Surrogate-model predictions for materials that may not exist (not first-principles results).

[ML-DFT (r2SCAN)] RbNbS2 (P6_3/mmc): ionic permittivity = 1.27
[ML-DFT (r2SCAN)] Be4P6N12S (I-43m): ionic permittivity = 3.29
[ML-DFT (r2SCAN)] Ra3PuF10 (Cmcm): ionic permittivity = 7.4
[ML-DFT (r2SCAN)] Ag2SO4 (Fd-3m): ionic permittivity = 6.5
[ML-r2SCAN and r2SCAN+rVV10] Sr5Bi3Br (P6_3/mcm): ionic permittivity = 11.5
[ML-PBEsol+U] Ba7CaIr2O12 (R32): ionic permittivity = 12.9
[ML-DFT (r2SCAN)] K2CaUSe4 (P2/m): ionic permittivity = 5.2
[ML-DFT (r2SCAN)] K3Ta3O6(BO3)2 (P-62m): ionic permittivity = 34.5
[ML-DFT (r2SCAN)] SrFe2TiO6 (C2/c): ionic permittivity = 7.8
[ML-DFT (r2SCAN)] KSeO2F (P2_1/m): ionic permittivity = 3.32
[ML-DFT (r2SCAN)] La15ScSi24O72 (P1): ionic permittivity = 7.4
[ML-DFT (r2SCAN)] TmYO2Cl2 (P3m1): ionic permittivity = 6.2
[ML-DFT (r2SCAN)] Mg3Ta2O8 (C2/c): ionic permittivity = 7.4
[ML-r2SCAN and r2SCAN+rVV10] AuGaSe2 (P42/m): ionic permittivity = 1.23
[ML-DFT (r2SCAN)] Sr2HfO4 (I4/mmm): ionic permittivity = 40.3
[ML-DFT (r2SCAN)] In3YO6 (R-3): ionic permittivity = 8.1
[ML-DFT (r2SCAN)] C16H7CuN9 (P-1): ionic permittivity = 0.81
[ML-DFT (r2SCAN)] RbAl13Ga6Si3O35 (P-1): ionic permittivity = 5.4
[ML-r2SCAN+U and HSE06] La2MnFe15TeO24 (P2_1/c): ionic permittivity = 14.3
[ML-r2SCAN+rVV10 and HSE06] TbYSnSe4 (R3): ionic permittivity = 17.5
[ML-r2SCAN+U+rVV10 and HSE06] Li3FeBr5 (Cmme): ionic permittivity = 6.1
[ML-DFT (r2SCAN)] KGaSi3O8 (P-1): ionic permittivity = 3.41
[ML-DFT (r2SCAN)] BiPO4 (P2_1/c): ionic permittivity = 37.9
[ML-r2SCAN and r2SCAN+rVV10] Tb2TeSe2 (Immm): ionic permittivity = 7.7